Machine-learning estimates, not calculations

Q: What does ML-predicted r²SCAN+rVV10 give for P42/mnm ZnF2(101) on R3m GeTe(11-20)?
A: The work of separation is 0.4 J/m2.